Estimated by a model fitted to DFT

{"compound": "ZnTe(110)/MnPS₃(001) interface", "method": "estimated r2SCAN+rVV10", "work of separation (WoS) [J/m^2]": 0.2}
{"compound": "Fm-3m Co2FeAl(111) on Im-3m Na(110)", "method": "estimated r2SCAN+rVV10", "work of separation (WoS) [J/m^2]": 1.59}
{"compound": "GdTaO₄(001)/FeAs₂(010) interface", "method": "estimated r2SCAN+rVV10", "work of separation (WoS) [J/m^2]": 0.95}
{"compound": "Ti₂GaC(0001)/DyH₂(110) interface", "method": "estimated r2SCAN+rVV10", "work of separation (WoS) [J/m^2]": 2.31}
{"compound": "NbRu(101)/TiN(100) interface", "method": "estimated r2SCAN+rVV10", "work of separation (WoS) [J/m^2]": 3.25}
{"compound": "Bi₂O₂Se(103)/RbLaS₂(101̄1) interface", "method": "estimated r2SCAN+rVV10", "work of separation (WoS) [J/m^2]": 0.86}
{"compound": "Ce(001) on Si-ended La2SiO5(010) (X1 oxyorthosilicate structure)", "method": "estimated r2SCAN+rVV10", "remark": "this method failed a lab check: a work of adhesion's change between two substrates", "interfacial cleavage energy [J/m^2]": 1.15}
{"compound": "P63/m Nb3S4(10-10) on Pnma LaYO3(100)", "method": "estimated r2SCAN+rVV10", "remark": "this method failed a lab check: work of separation", "work of separation (WoS) [J/m^2]": 1.34}
{"compound": "PtSn(101̄1)/Sr₂NI(0001) interface", "method": "estimated r2SCAN+rVV10", "remark": "this method failed a lab check: work of separation", "work of separation (WoS) [J/m^2]": 0.43}
{"compound": "FeNi(101)/SrAu₂O₄(110) interface", "method": "estimated r2SCAN+rVV10", "remark": "this method failed a lab check: work of separation", "work of separation (WoS) [J/m^2]": 3.93}
{"compound": "MgB₄(100)/cubic CdSe(111)A interface", "method": "estimated r2SCAN+rVV10", "work of separation (WoS) [J/m^2]": 0.7}
{"compound": "YB₁₂(110)/Ti(0001) interface", "method": "estimated r2SCAN+rVV10", "work of separation (WoS) [J/m^2]": 6.1}
{"compound": "P63/mmc VP(10-10) on Fm-3m Au(110)", "method": "estimated r2SCAN+rVV10", "work of separation (WoS) [J/m^2]": 2.13}
{"compound": "PtCoO₂(0001)/TlInS₂(0001) interface", "method": "estimated r2SCAN+rVV10", "remark": "this method failed a lab check: work of separation", "work of separation (WoS) [J/m^2]": 1.45}
{"compound": "I4/mmm Pt2Si(112) on I4mm Pb2ZrTiO6(100) [perovskite (110)]", "method": "estimated r2SCAN+rVV10", "remark": "this method failed a lab check: work of separation", "work of separation (WoS) [J/m^2]": 1.51}
{"compound": "Fm-3m TaN(100) on P63/mmc Ti(0001)", "method": "estimated r2SCAN+rVV10", "work of separation (WoS) [J/m^2]": 4}
{"compound": "Ba₄As₂O(001)/ZnGeP₂(110) interface", "method": "estimated r2SCAN+rVV10", "work of separation (WoS) [J/m^2]": 1.06}
{"compound": "MgB₂(101̄0)/BaZnO₂(101̄0) interface", "method": "estimated r2SCAN+rVV10", "remark": "this method failed a lab check: work of separation", "work of separation (WoS) [J/m^2]": 3.22}
{"compound": "PdHg(101)/MoP₂(010) interface", "method": "estimated r2SCAN+rVV10", "work of separation (WoS) [J/m^2]": 2.06}
{"compound": "Ni₂Ge(001)/AgCl(100) interface", "method": "estimated r2SCAN+rVV10", "remark": "this method failed a lab check: work of separation", "work of separation (WoS) [J/m^2]": 1.7}
{"compound": "RuAl(110)/Al₂O₃(011̄2) (corundum type) stack", "method": "estimated r2SCAN+rVV10", "remark": "this method failed a lab check: a work of adhesion's change between two substrates", "interfacial cleavage energy [J/m^2]": 1.5}
{"compound": "BaNb₄O₆(100)/HoMg(100) interface", "method": "estimated r2SCAN+rVV10", "work of separation (WoS) [J/m^2]": 2.89}
{"compound": "Pm-3m ScPt(110) on Fd-3m SrPd2(111)", "method": "estimated r2SCAN+rVV10", "work of separation (WoS) [J/m^2]": 2.22}
{"compound": "AcH₂(111)/Nb₂Se₃(101̄) interface", "method": "estimated r2SCAN+rVV10", "work of separation (WoS) [J/m^2]": 1.34}
{"compound": "LiTl(100)/ThRh₃(100) interface", "method": "estimated r2SCAN+rVV10", "work of separation (WoS) [J/m^2]": 3.04}
{"compound": "Er(0001)/Li₂S(111) interface", "method": "estimated r2SCAN+rVV10", "remark": "this method failed a lab check: work of separation", "work of separation (WoS) [J/m^2]": 0.84}
{"compound": "α-W(100)/In(001) interface", "method": "estimated r2SCAN+rVV10", "work of separation (WoS) [J/m^2]": 3.58}
{"compound": "cubic TaN(100)/CuMnAs(100) interface", "method": "estimated r2SCAN+rVV10", "work of separation (WoS) [J/m^2]": 1.97}
{"compound": "CeO₂(111)/KErS₂(0001) interface", "method": "estimated r2SCAN+rVV10", "work of separation (WoS) [J/m^2]": 0.42}
{"compound": "Pnma Co2Si(100) on Fm-3m Ni(100)", "method": "estimated r2SCAN+rVV10", "work of separation (WoS) [J/m^2]": 4.42}
{"compound": "La(111)/ζ-Fe2N-type V₂C(110) stack", "method": "estimated r2SCAN+rVV10", "remark": "this method has passed no lab check, and failed one on pairs that react", "interfacial cleavage energy [J/m^2]": 3}
{"compound": "Pd₂Ge(101̄0)/LaVO₄(010) interface", "method": "estimated r2SCAN+rVV10", "remark": "this method failed a lab check: work of separation", "work of separation (WoS) [J/m^2]": 0.7}